Machine-learning estimates, not calculations

surrogate HSE predicts that the silver–aluminum complex (Ag_C–Al_C) in cubic diamond (carbon) (remark: shallow levels aren't counted) has an E_CBM - E(2+/+) of 4.82 eV.